ML-DFT-r2SCAN predicts that MgCo₃ intermetallic in P6₃/mmc, no. 194 has an optical absorption per unit volume of a small spherical particle in water between 400 and 700 nm of 15.4 μm²/μm³. ML-DFT-r2SCAN predicts that Ca₂Ni₃GeSi₄ in P4̄m2, no. 115 has an optical absorption per unit volume of a small spherical particle in water between 400 and 700 nm of 18.7 μm²/μm³. ML-DFT-r2SCAN gives ZrGa₅Co₅Ag₃ intermetallic in P2₁2₁2₁, no. 19 an optical absorption per unit volume of a small spherical particle in water between 400 and 700 nm of 14.4 μm²/μm³. ML-DFT-r2SCAN gives La2RuAgAu2 in Ibam an optical absorption per unit volume of a small spherical particle in water between 400 and 700 nm of 17.9 μm²/μm³. ML-DFT-r2SCAN predicts that Sc₉Ti₃Co₈Rh₆ intermetallic in P4mm, no. 99 has an optical absorption per unit volume of a small spherical particle in water between 400 and 700 nm of 11.4 μm²/μm³. ML-DFT-r2SCAN predicts that Y₁₂ScMg₄₅ intermetallic in R3m, no. 160 has an optical absorption per unit volume of a small spherical particle in water between 400 and 700 nm of 18.2 μm²/μm³. ML-r²SCAN+rVV10 predicts that Pr₈Y₄ThSb₃Te₁₆ in Cmm2, no. 35 has an optical absorption per unit volume of a small spherical particle in water between 400 and 700 nm of 8.52 μm²/μm³. ML-DFT-r2SCAN gives Sr₂Pd₃Ca₄Sn intermetallic in P4̄m2, no. 115 an optical absorption per unit volume of a small spherical particle in water between 400 and 700 nm of 33.6 μm²/μm³. ML-DFT-r2SCAN predicts that Sr₃Rh₇Zn₂ intermetallic in R3̄m, no. 166 has an optical absorption per unit volume of a small spherical particle in water between 400 and 700 nm of 17.7 μm²/μm³. ML-DFT-r2SCAN gives Ca₂CoIrAl intermetallic in Imm2, no. 44 an optical absorption per unit volume of a small spherical particle in water between 400 and 700 nm of 18.7 μm²/μm³. ML-DFT-r2SCAN predicts that Zr₆AgGa₅ intermetallic in Cmmm, no. 65 has an optical absorption per unit volume of a small spherical particle in water between 400 and 700 nm of 14.4 μm²/μm³. ML-DFT-r2SCAN gives Y3V4Al7 in C2/m an optical absorption per unit volume of a small spherical particle in water between 400 and 700 nm of 13.6 μm²/μm³. ML-DFT-r2SCAN predicts that the iron cobalt gallium carbide Fe₂Co₄Ga₂C in I4/mmm, no. 139 has an optical absorption per unit volume of a small spherical particle in water between 400 and 700 nm of 14.5 μm²/μm³. ML-DFT-r2SCAN gives the yttrium zirconium titanium nitride Y₃Zr₂TiN₆ in C2/m, no. 12 an optical absorption per unit volume of a small spherical particle in water between 400 and 700 nm of 32.8 μm²/μm³. ML-DFT-r2SCAN gives Zr2Pt4ZnAl3 in C222 an optical absorption per unit volume of a small spherical particle in water between 400 and 700 nm of 16.5 μm²/μm³. ML-r²SCAN+rVV10 gives Ca₂PdCu intermetallic in R3m, no. 160 an optical absorption per unit volume of a small spherical particle in water between 400 and 700 nm of 37.9 μm²/μm³. ML-DFT-r2SCAN predicts that Ca₂Mg₃Al₁₂Sn₁₃ intermetallic in P6/mmm, no. 191 has an optical absorption per unit volume of a small spherical particle in water between 400 and 700 nm of 7.48 μm²/μm³. ML-DFT-r2SCAN predicts that Ti3GaNi21Pt in R3m has an optical absorption per unit volume of a small spherical particle in water between 400 and 700 nm of 11.4 μm²/μm³. ML-DFT-r2SCAN gives Nb₃Al₂Cr intermetallic in Cmmm, no. 65 an optical absorption per unit volume of a small spherical particle in water between 400 and 700 nm of 10.6 μm²/μm³. ML-DFT-r2SCAN gives CaLa₃Ga₈ intermetallic in P3m1, no. 156 an optical absorption per unit volume of a small spherical particle in water between 400 and 700 nm of 12.2 μm²/μm³. ML-DFT-r2SCAN gives the strontium palladium germanide SrPd₅Ge₃ in Cmcm, no. 63 an optical absorption per unit volume of a small spherical particle in water between 400 and 700 nm of 21.9 μm²/μm³. ML-r²SCAN+rVV10 gives Ba2Ca2Rh in C2/m an optical absorption per unit volume of a small spherical particle in water between 400 and 700 nm of 31.5 μm²/μm³. ML-DFT-r2SCAN gives CaMn2Ga6Cu2 in R-3m an optical absorption per unit volume of a small spherical particle in water between 400 and 700 nm of 12.8 μm²/μm³. ML-DFT-r2SCAN predicts that TiNi₄Zn intermetallic in Pmmm, no. 47 has an optical absorption per unit volume of a small spherical particle in water between 400 and 700 nm of 11.6 μm²/μm³. ML-r²SCAN+rVV10 gives Rb3TlCe3S8 in R-3m an optical absorption per unit volume of a small spherical particle in water between 400 and 700 nm of 4.41 μm²/μm³. ML-DFT-r2SCAN predicts that Sc₆AlAs₂Se₃ in C2/m, no. 12 has an optical absorption per unit volume of a small spherical particle in water between 400 and 700 nm of 18.2 μm²/μm³. ML-DFT-r2SCAN predicts that La2Pd4Zn3Sn in P-4m2 has an optical absorption per unit volume of a small spherical particle in water between 400 and 700 nm of 24.9 μm²/μm³. ML-DFT-r2SCAN predicts that CaSc₂CuAg₁₁Pt₅ in P4̄m2, no. 115 has an optical absorption per unit volume of a small spherical particle in water between 400 and 700 nm of 19.4 μm²/μm³. ML-DFT-r2SCAN predicts that TiRhPt intermetallic in Imm2, no. 44 has an optical absorption per unit volume of a small spherical particle in water between 400 and 700 nm of 7.46 μm²/μm³. ML-DFT-r2SCAN gives HoHf₄ intermetallic in Imma, no. 74 an optical absorption per unit volume of a small spherical particle in water between 400 and 700 nm of 14.0 μm²/μm³. ML-DFT-r2SCAN predicts that CaLaZn2Cu4 in C2 has an optical absorption per unit volume of a small spherical particle in water between 400 and 700 nm of 26.5 μm²/μm³. ML-DFT-r2SCAN gives Ba₇LaInAg₅Au₂ in P3m1, no. 156 an optical absorption per unit volume of a small spherical particle in water between 400 and 700 nm of 39.6 μm²/μm³.